Rough figures, taken from calculations and perturbed at random

N migration by the interstitial mechanism in Ga2O3 (C2/m) (β-phase, charge +1, unpaired electrons: 2) was studied in approximate HSE06 (remark: If the spin changes on the way, to 0 unpaired electrons, the barrier in r2SCAN could be as low as 1.16 eV, or lower if opposite spins part; If the spin changes on the way, to 0 unpaired electrons, the barrier in HSE06 could be as low as 1.17 eV, or lower if opposite spins part; In r2SCAN, in the smaller cell, this record's own spin lies at only 1.11 eV at the highest saddle of the path with 0 unpaired electrons), where its E<sub>m</sub> along [0 1 0] equals 1.86 eV. A Sc-for-Hf substitution complexed with a N-for-O substitution in monoclinic HfO<sub>2</sub> was studied in approximate HSE06 (remark: the host may rearrange around N_O(+3)), where its pairing energy (isolated defects minus complex) for (N<sub>O</sub>-Sc<sub>Hf</sub>)<sup>••</sup> formed from N<sub>O</sub><sup>•••</sup> + Sc<sub>Hf</sub>′ equals 1.2 eV. A Si-for-Al substitution complexed with a C-for-O substitution in alpha-Al<sub>2</sub>O<sub>3</sub> (#167) was studied in approximate HSE06, where its pairing energy (isolated defects minus complex) for (C<sub>O</sub>-Si<sub>Al</sub>)′′′ formed from C<sub>O</sub>′′ + Si<sub>Al</sub>′ equals 1.37 eV. Te on Si's site next to Zn on Si's site in diamond cubic Si (Fd-3m) was studied in approximate HSE06, where its pairing energy (isolated defects minus complex) for (Te<sub>Si</sub>-Zn<sub>Si</sub>)<sup>×</sup> formed from Te<sub>Si</sub><sup>••</sup> + Zn<sub>Si</sub>′′ equals 2.68 eV. A C-for-O substitution complexed with an As-for-Si substitution in quartz (SiO<sub>2</sub>) (#154) was studied in approximate HSE06 (remark: As_Si–C_O can rearrange into a lower defect; the host may rearrange around As_Si–C_O(+2)), where its pairing energy (isolated defects minus complex) for (As<sub>Si</sub>-C<sub>O</sub>)<sup>••</sup> formed from As<sub>Si</sub><sup>•</sup> + C<sub>O</sub><sup>•</sup> equals 1.15 eV. A vacant O site complexed with an Y-for-Hf substitution in HfZrO<sub>4</sub> (#7) (chemically ordered alloy) was studied in approximate HSE06, where its pairing energy (isolated defects minus complex) for (Y<sub>Hf</sub>-Va<sub>O</sub>)<sup>•</sup> formed from Y<sub>Hf</sub>′ + Va<sub>O</sub><sup>••</sup> equals 0.7 eV. A Be-for-Si substitution complexed with a Be-for-Si substitution in 4H-SiC (#186) was studied in approximate HSE06 (remark: Be_Si–Be_Si can rearrange into a lower defect), where its (-2/-3) CTL above the VBM equals 1.47 eV. Within approximate HSE06, a Nb-for-Zr substitution complexed with a Ga-for-Zr substitution in monoclinic ZrO<sub>2</sub> (remark: the host may rearrange around Ga_Zr–Nb_Zr(+2)) is found to have a (+2/+1) CTL above the VBM of 0.43 eV. Within approximate HSE06, F on O's site next to a vacancy of O in rutile GeO2 (P42/mnm) is found to have a pairing energy (isolated defects minus complex) for neutral defects of 0.34 eV. Within approximate HSE06, interstitial H complexed with Zn on the Ga site in InGaZnO<sub>4</sub> (#10) (chemically ordered alloy) is found to have a pairing energy (isolated defects minus complex) for (Zn<sub>Ga</sub>-H<sub>i</sub>)<sup>•</sup> formed from Zn<sub>Ga</sub><sup>×</sup> + H<sub>i</sub><sup>•</sup> of 0.35 eV. Within approximate HSE06, interstitial F complexed with interstitial F in alpha-GaN (remark: F_i can rearrange into a lower defect) is found to have a pairing energy (isolated defects minus complex) for (F<sub>i</sub>-F<sub>i</sub>)′ formed from F<sub>i</sub>′ + F<sub>i</sub><sup>×</sup> of 1.32 eV. Within approximate HSE06, substitutional Sb complexed with substitutional P in diamond-cubic Ge is found to have a pairing energy (isolated defects minus complex) for neutral defects of 0.55 eV.